Machine-learning estimates, not calculations

Formula	Space group	Case	Theory	Remark	Result
rhombohedral perovskite lanthanum aluminate	-	pair made of the lanthanum self-interstitial and zinc incorporated on the aluminum sublattice	estimated HSE06	shallow levels aren't counted	(3+/2+) defect level above the top of the valence band 0.13 eV
rutile (titanium dioxide)	-	pair made of an oxygen vacancy and tellurium incorporated on the oxygen sublattice	ML-HSE06	shallow levels aren't counted	(6+/4+) defect level above the top of the valence band 0.91 eV
carbon (C)	Fd3̄m	pair made of a substitutional calcium impurity and a substitutional beryllium impurity	ML-HSE06	shallow levels aren't counted	(-/2-) defect level above the top of the valence band 3.64 eV
hexagonal gallium nitride	-	pair made of manganese incorporated on the gallium sublattice and germanium incorporated on the gallium sublattice	ML-estimated HSE06	shallow levels aren't counted	(2+/+) defect level above the top of the valence band 0.41 eV